# Estimates from a network trained on simulations for possibly hypothetical materials (not calculations)

Within ML-r²SCAN+U, W<sub>2</sub>InBiO<sub>6</sub> [R3, No. 146] is found to have an elastic stiffness C13 of 68 GPa.

Within ML-r²SCAN, CaAlV<sub>3</sub>Zn<sub>6</sub>Ga<sub>3</sub> [P6<sub>3</sub>/m, No. 176] is found to have an elastic stiffness C13 of 46 GPa.

ZrGa4B2 [Cmmm] was studied in ML-r²SCAN, where its elastic stiffness C13 equals 73 GPa.

Within ML-r²SCAN+U, NiPdPt<sub>2</sub>O<sub>6</sub> [Cmmm, No. 65] is found to have an elastic stiffness C13 of 132 GPa.

Within ML-r²SCAN, BaHf<sub>2</sub>Mg<sub>9</sub> [R-3m, No. 166] is found to have an elastic stiffness C13 of 22 GPa.

Within ML-r²SCAN, MgSc<sub>2</sub>Zr<sub>3</sub>P<sub>6</sub> [C2/m, No. 12] is found to have an elastic stiffness C13 of 70 GPa.

Ca<sub>2</sub>Mg<sub>6</sub>Zn<sub>5</sub>Ga<sub>2</sub>Au<sub>4</sub> [P-4m2, No. 115] was studied in ML-r²SCAN, where its elastic stiffness C13 equals 54 GPa.

Within ML-r²SCAN, orthorhombic N15PbSc5Ti6Y3 [Pmma] is found to have an elastic stiffness C13 of 100 GPa.

Within ML-r²SCAN, La<sub>3</sub>Pd<sub>4</sub>P<sub>2</sub> [C2/m, No. 12] is found to have an elastic stiffness C13 of 74 GPa.

Ca6VCo4Si12Ni3 [P-1] was studied in ML-r²SCAN, where its elastic stiffness C13 equals 66 GPa.

Within ML-r²SCAN, NdRhZn11 [C2/m] is found to have an elastic stiffness C13 of 70 GPa.

Within ML-r²SCAN, La<sub>2</sub>Mn<sub>3</sub>Ge<sub>3</sub>TeC<sub>2</sub> [C2/c, No. 15] is found to have an elastic stiffness C13 of 41 GPa.

HfZrPdAg [P4mm, No. 99] was studied in ML-r²SCAN, where its elastic stiffness C13 equals 106 GPa.

Y<sub>3</sub>Mg<sub>2</sub>AgPt<sub>2</sub>Sn [Amm2, No. 38] was studied in ML-r²SCAN, where its elastic stiffness C13 equals 74 GPa.

Within ML-r²SCAN, HfZn(BO<sub>3</sub>)<sub>2</sub> [R-3, No. 148] is found to have an elastic stiffness C13 of 108 GPa.

SmPd2Sn [Pnma] was studied in ML-r²SCAN, where its elastic stiffness C13 equals 87 GPa.

Ba<sub>6</sub>Bi<sub>3</sub>O [Cmc2<sub>1</sub>, No. 36] was studied in ML-r²SCAN+rVV10, where its elastic stiffness C13 equals 17 GPa.

Within ML-r²SCAN+rVV10, Rb<sub>2</sub>LiInAs<sub>2</sub> [R-3m, No. 166] is found to have an elastic stiffness C13 of 11 GPa.

Ba<sub>3</sub>Ni<sub>6</sub>V<sub>2</sub>O<sub>8</sub>(SbO<sub>4</sub>)<sub>4</sub> [P1, No. 1] was studied in ML-r²SCAN+U, where its elastic stiffness C13 equals 57 GPa.

Within ML-r²SCAN, AlGaGeSe [I-4m2] is found to have an elastic stiffness C13 of 41 GPa.

Within ML-r²SCAN, EuIn<sub>2</sub> [P6<sub>3</sub>/mmc, No. 194] is found to have an elastic stiffness C13 of 24 GPa.

Within ML-r²SCAN, FeAg<sub>2</sub> [P-3m1, No. 164] is found to have an elastic stiffness C13 of 74 GPa.

Ba<sub>2</sub>HgSb<sub>2</sub> [Ibam, No. 72] was studied in ML-r²SCAN+rVV10, where its elastic stiffness C13 equals 23 GPa.

copper niobate (CuNb<sub>2</sub>O<sub>6</sub>) [P2<sub>1</sub>/c, No. 14] was studied in ML-r²SCAN, where its elastic stiffness C13 equals 86 GPa.